Machine-learning estimates for materials that may not exist

According to ML-r2SCAN+rVV10 with HSE06 band edges, Im-3m Ta(110)/C2/m As2Te3(001) (remark: this method failed a lab check) has an electron barrier of 0.1 eV. At the ML-r2SCAN+rVV10 level, Os(0001) on top of NaF(110) (remark: this method failed a lab check) shows a work of separation of 0.6 J/m². At the ML model of a dielectric-dependent hybrid + SOC level, K0.5Ag0.5TaO3/SrTi0.75Ge0.25O3, strained to SrZrO3 (001) (remark: this method failed a lab check) shows an electron barrier from the first layer into the second of -0.1 eV. According to ML-PBEsol+U, Fe3MnSrBa3F16 in Cc has a static dielectric constant of 13. At the ML-r2SCAN+U level, V7SnSr16O32(1 0 1) in P-1 shows an ionization potential of 2.6 eV. At the ML-r2SCAN meta-GGA level, crystalline MoV on amorphous ZrO2 with 7 O/nm² between them (remark: a learned potential made the glass; this method failed a lab check) shows an effective work function of 4.2 eV. According to ML-r2SCAN meta-GGA, RuFe3(0 1 0) in Cmcm has a work function of 4.7 eV. At the ML-r2SCAN with HSE06 band edges level, a P-for-S substitution in K3SbSeS3 in R3c (growth conditions giving the lowest defect formation energy) (remark: further charges may be stable) shows a formation energy with Fermi level in mid gap of 2.3 eV. At the ML-r2SCAN+rVV10 with HSE06 band edges level, Au on Mg's site in KMg2ScS4 in P-3m1 (in the growth that favours it most) (remark: further charges may be stable) shows a formation energy with Fermi level in mid gap of 1.2 eV. According to ML-r2SCAN+rVV10, Ba2Lu6Al2CuBi9 in C2/m has a predicted band gap of 0.0 eV. At the ML-r2SCAN+rVV10 level, a two-layer Pt(OH)2 slab (remark: this method failed a lab check) shows a work of separation of 0.72 J/m². At the ML-r2SCAN meta-GGA level, the (010) surface of Lu2ZrO5 in Cmcm shows an ionization potential of 6.5 eV. According to ML-r2SCAN+rVV10, amorphous P3Se50Te47 (remark: a learned potential made the glass) has a formation energy of 0.1 eV/atom. At the ML-r2SCAN meta-GGA level, NbNa3O4(2 0 -1) in C2/c shows an ionization potential of 5.1 eV. According to ML-r2SCAN meta-GGA, a neutral Sn vacancy in SnAgTb in P6_3mc (under tin-rich conditions) has a formation energy of 3.3 eV. According to ML-r2SCAN+D4, a neutral Ga vacancy in GaCsSe2 in I-42d (under gallium-rich conditions) has a formation energy of 4.0 eV. At the ML-r2SCAN+rVV10 level, amorphous As34Zr34Sb21Hf11 (remark: a learned potential made the glass) shows a Young's modulus of 79 GPa. According to ML-r2SCAN meta-GGA, amorphous TiO2/Al2O3-doped SiO2 (5.2 mol% TiO2 and 4.7 mol% Al2O3) (remark: a learned potential made the glass) has a predicted gap with tail states of 3.7 eV. At the ML-r2SCAN+U level, Zr2NiO5 in Cmcm shows a shear modulus of 58 GPa. According to ML-r2SCAN meta-GGA, PtNi2Ta2 in I4/mmm has a resistivity at 300 K of 17 μΩ cm. At the ML-r2SCAN with hybrid band edges level, HfO1.71N0.19 on top of GaN (remark: a learned potential made the glass; this method failed a lab check) shows an electron barrier of 1.6 eV. At the ML-r2SCAN meta-GGA level, Y4SrS5 in C2/m shows a plasma frequency of 4.5 eV. According to ML-r2SCAN+U, Ni4NaBa3Ge3O14 in P-4b2 has a shear modulus of 41 GPa. According to ML-r2SCAN meta-GGA, GaAu2AgGe in I-4m2 has a plasma frequency of 6.2 eV. According to ML-RPBE, PtSc6Mg3Ce3(1 1 0) in P1 has an adsorption energy of H by RPBE of -0.9 eV. According to ML-r2SCAN with HSE06 band edges, a Te-for-N substitution in ZrMg4N4 in P-1 (remark: further charges may be stable) has a transition level above valence band (+1/0) of 2.4 eV. At the ML-r2SCAN meta-GGA level, a Zr2Pd contact on ZnO(000-1) shows an interface energy of -4.6 J/m². According to ML-r2SCAN+rVV10 with HSE06 band edges, Fm-3m Pb(100)/Cm ScAl3N4(010) [wurtzite (11-20)] (remark: this method failed a lab check) has an electron barrier of 2.3 eV. At the ML-r2SCAN meta-GGA level, TiFe15 in P21/m shows a mean linear thermal expansion at 300 K of 11 ppm/K. According to ML-r2SCAN meta-GGA, amorphous Si0.87Ca0.13OxNy (N/(N+O) = 0.82) (remark: a learned potential made the glass) has a static dielectric constant of 9. According to ML-r2SCAN+rVV10, amorphous Se40Te31Ag29 (remark: a learned potential made the glass) has a Young's modulus of 30 GPa. At the ML-r2SCAN meta-GGA level, Ag2CaSiO4 in P-1 shows a static dielectric constant of 11.